Estimates for ideal, clean interfaces

Within surrogate r2SCAN+rVV10, Pm-3m RuAl(110) on Fm-3m LiI(100) (remark: this method failed a lab check: work of separation) is found to have a separation work of 0.84 J/m². Within surrogate r2SCAN+rVV10, Ge2Sb2Te5(0001) [P-3m1] with a TaC(100) [Fm-3m] overlayer (remark: this method failed a lab check: work of separation) is found to have a separation work of 0.7 J/m².